At the ML-r2SCAN shifted to the HSE06 gap level, tetragonal K$_3$Cr(O$_2$)$_4$ (potassium perchromate) (I-42m, tetragonal) shows an ideal solar cell efficiency for a 0.5 μm thick absorber with direct absorption only of 0.0 %.

At the ML-r2SCAN+rVV10 shifted to the HSE06 gap level, triclinic C$_{18}$H$_{15}$BrF$_3$NO (P1, triclinic) shows an ideal solar cell efficiency for a 0.5 μm thick absorber with direct absorption only of 0.0 %.

At the ML-r2SCAN+U shifted to the HSE06 gap level, Y2NiTiO6 (P21/c) shows an ideal solar cell efficiency for a 0.5 μm thick absorber with direct absorption only of 0.1 %.

According to ML-r2SCAN shifted to the HSE06 gap, CaTiN2 (P4/nmm) has an ideal solar cell efficiency for a 0.5 μm thick absorber with direct absorption only of 22.9 %.

According to ML-r2SCAN+rVV10 shifted to the HSE06 gap, triclinic C$_{10}$H$_{12}$Br$_4$CoN$_2$ (P-1, triclinic) has an ideal solar cell efficiency for a 0.5 μm thick absorber with direct absorption only of 0.3 %.

At the ML-r2SCAN+rVV10 shifted to the HSE06 gap level, C13H18O3 (P21) shows an ideal solar cell efficiency for a 0.5 μm thick absorber with direct absorption only of 0.0 %.

At the ML-r2SCAN shifted to the HSE06 gap level, trigonal Ga$_2$AsH$_4$ (P321, trigonal) shows an ideal solar cell efficiency for a 0.5 μm thick absorber with direct absorption only of 1.3 %.

According to ML-r2SCAN shifted to the HSE06 gap, cubic MgSc$_2$S$_4$ (magnesium scandium sulfide) (Fd-3m, cubic) has an ideal solar cell efficiency for a 0.5 μm thick absorber with direct absorption only of 3.2 %.

According to ML-r2SCAN+rVV10 shifted to the HSE06 gap, monoclinic C$_{10}$H$_{14}$N$_8$O$_4$Se$_2$ (P2$_1$/c, monoclinic) has an ideal solar cell efficiency for a 0.5 μm thick absorber with direct absorption only of 0.0 %.

At the ML-r2SCAN+rVV10 shifted to the HSE06 gap level, rhombohedral Sr$_2$PI (R-3m, rhombohedral) shows an ideal solar cell efficiency for a 0.5 μm thick absorber with direct absorption only of 12.2 %.

According to ML-r2SCAN shifted to the HSE06 gap, orthorhombic Sr$_2$WO$_5$ (Pnma, orthorhombic) has an ideal solar cell efficiency for a 0.5 μm thick absorber with direct absorption only of 0.0 %.

According to ML-r2SCAN+rVV10 shifted to the HSE06 gap, orthorhombic ordered YTe$_{0.5}$Se$_{2.5}$ (Pbcn, orthorhombic) has an ideal solar cell efficiency for a 0.5 μm thick absorber with direct absorption only of 21.9 %.

According to ML-r2SCAN shifted to the HSE06 gap + SOC, monoclinic CsGe (P2$_1$/c, monoclinic) has an ideal solar cell efficiency for a 0.5 μm thick absorber with direct absorption only of 26.9 %.

According to ML-r2SCAN+rVV10 shifted to the HSE06 gap, hexagonal W$_3$As$_4$Se$_2$ (P-6m2, hexagonal) has an ideal solar cell efficiency for a 0.5 μm thick absorber with direct absorption only of 19.6 %.

According to ML-r2SCAN+U shifted to the HSE06 gap, monoclinic Na$_2$VF$_5$ (C2/c, monoclinic) has an ideal solar cell efficiency for a 0.5 μm thick absorber with direct absorption only of 0.1 %.

According to ML-r2SCAN+rVV10 shifted to the HSE06 gap, orthorhombic C$_7$H$_6$N$_2$O$_2$Se (Pna2$_1$, orthorhombic) has an ideal solar cell efficiency for a 0.5 μm thick absorber with direct absorption only of 10.6 %.

At the ML-r2SCAN+rVV10 shifted to the HSE06 gap level, cubic CaPbTe$_2$ (Fd-3m, cubic) shows an ideal solar cell efficiency for a 0.5 μm thick absorber with direct absorption only of 16.2 %.

At the ML-r2SCAN+rVV10 shifted to the HSE06 gap level, monoclinic Cs$_2$KBiBr$_6$ (P2$_1$/c, monoclinic) shows an ideal solar cell efficiency for a 0.5 μm thick absorber with direct absorption only of 0.0 %.

According to ML-r2SCAN shifted to the HSE06 gap, Sr2InTaO6 (P21/c) has an ideal solar cell efficiency for a 0.5 μm thick absorber with direct absorption only of 0.0 %.

According to ML-r2SCAN+rVV10 shifted to the HSE06 gap, trigonal KAgThBr$_6$ (P-31c, trigonal) has an ideal solar cell efficiency for a 0.5 μm thick absorber with direct absorption only of 0.0 %.

According to ML-r2SCAN shifted to the HSE06 gap + SOC, monoclinic Be$_4$(P$_2$S$_6$)$_3$ (C2/m, monoclinic) has an ideal solar cell efficiency for a 0.5 μm thick absorber with direct absorption only of 5.6 %.

At the ML-r2SCAN shifted to the HSE06 gap level, orthorhombic Y$_2$AlN$_3$ (Cmce, orthorhombic) shows an ideal solar cell efficiency for a 0.5 μm thick absorber with direct absorption only of 5.2 %.

At the ML-r2SCAN+rVV10 shifted to the HSE06 gap level, Rb2KAgCl4 (P4/mmm) shows an ideal solar cell efficiency for a 0.5 μm thick absorber with direct absorption only of 0.0 %.

At the ML-r2SCAN+U shifted to the HSE06 gap level, Mn₂YSr₄Si₂O₁₂ (R3m, No. 160) shows an ideal solar cell efficiency for a 0.5 μm thick absorber with direct absorption only of 10.1 %.

At the ML-r2SCAN+rVV10 shifted to the HSE06 gap level, C5H10N2O6 (P21) shows an ideal solar cell efficiency for a 0.5 μm thick absorber with direct absorption only of 0.0 %.

At the ML-r2SCAN+U shifted to the HSE06 gap level, cubic Pb$_4$Mn$_3$O$_{10}$ (P2$_1$3, cubic) shows an ideal solar cell efficiency for a 0.5 μm thick absorber with direct absorption only of 17.8 %.

According to ML-r2SCAN+rVV10 shifted to the HSE06 gap, triclinic C$_{11}$H$_{16}$Cl$_2$CuN$_4$ (P-1, triclinic) has an ideal solar cell efficiency for a 0.5 μm thick absorber with direct absorption only of 0.8 %.

At the ML-r2SCAN+rVV10 shifted to the HSE06 gap level, rhombohedral ZrIBr (R-3m, rhombohedral) shows an ideal solar cell efficiency for a 0.5 μm thick absorber with direct absorption only of 16.0 %.

At the ML-r2SCAN+rVV10 shifted to the HSE06 gap level, trigonal Na$_2$Zn$_{11}$S$_{12}$ (P-3m1, trigonal) shows an ideal solar cell efficiency for a 0.5 μm thick absorber with direct absorption only of 2.6 %.

At the ML-r2SCAN+rVV10 shifted to the HSE06 gap level, ULa₂S₅ (No. 62) shows an ideal solar cell efficiency for a 0.5 μm thick absorber with direct absorption only of 23.4 %.

At the ML-r2SCAN shifted to the HSE06 gap level, monoclinic Pr$_2$Ti$_3$SiCl$_2$O$_{10}$ (P2$_1$/c, monoclinic) shows an ideal solar cell efficiency for a 0.5 μm thick absorber with direct absorption only of 0.1 %.

According to ML-r2SCAN shifted to the HSE06 gap, monoclinic LiNb$_3$O$_8$ (lithium triniobate) (P2$_1$/c, monoclinic) has an ideal solar cell efficiency for a 0.5 μm thick absorber with direct absorption only of 0.0 %.